Q: What does ML-r²SCAN+rVV10 with HSE06 band edges give for Li on Mn's site in MnCr2HfS6 (R3) (remark: further charges may be stable)?
A: The trap level Et − Ev (0/-) is 0.11 eV.

Task: estimate the ML-HSE06 hybrid DFT result for the Se vacancy (V_Se) in Li₂Ga₂Se₃S (P-42m, no. 111) (remark: further charges may be stable).
Answer: trap level Et − Ev (0/-) 2.50 eV

Task: estimate the ML-HSE06 hybrid DFT result for Cd-site Li (Li_Cd) in Ag₂CdSiTe₂S₂ (C2, no. 5) (remark: further charges may be stable).
Answer: trap level Et − Ev (0/-) 0.06 eV

Q: What does ML-HSE06 hybrid DFT give for Te vacancy in Mg6ZnAlSbTe7 (Pma2) (remark: further charges may be stable)?
A: The trap level Et − Ev (0/-) is 2.10 eV.

Task: estimate the ML-r²SCAN with HSE06 band edges result for the W vacancy (V_W) in Sc₂WO₆ (Pmn2₁, no. 31) (remark: further charges may be stable).
Answer: trap level Et − Ev (0/-) 1.74 eV

Task: estimate the ML-r²SCAN+rVV10 with HSE06 band edges result for P-site Se (Se_P) in In₃AsP₂ (Cc, no. 9) (remark: further charges may be stable).
Answer: trap level Et − Ev (0/-) 1.46 eV

Q: What does ML-r²SCAN with HSE06 band edges give for the O vacancy (V_O) in In₃GaO₆ (Cmc2₁, no. 36) (remark: further charges may be stable)?
A: The trap level Et − Ev (0/-) is 2.95 eV.

Q: What does ML-HSE06 hybrid DFT give for Ge-site Al (Al_Ge) in CaZrGeO₅ (P-1, no. 2) (remark: further charges may be stable)?
A: The trap level Et − Ev (0/-) is 1.08 eV.

Task: estimate the ML-r²SCAN+rVV10 with HSE06 band edges result for Sb-site O (O_Sb) in Li₃SbSe₄ (Pmn2₁, no. 31) (remark: further charges may be stable).
Answer: trap level Et − Ev (0/-) 1.40 eV

Q: What does ML-HSE06 hybrid DFT give for Y-site Zr (Zr_Y) in YCuS₂ (Pnma, no. 62) (remark: further charges may be stable)?
A: The trap level Et − Ev (0/-) is 2.54 eV.

Task: estimate the ML-r²SCAN with HSE06 band edges result for F on O's site in Al(NO3)3 (Cc) (remark: further charges may be stable).
Answer: trap level Et − Ev (0/-) 2.78 eV

Q: What does ML-r²SCAN+rVV10 with HSE06 band edges give for Sb-site Si (Si_Sb) in K₃BSb₂ (C2/c, no. 15) (remark: further charges may be stable)?
A: The trap level Et − Ev (0/-) is 0.96 eV.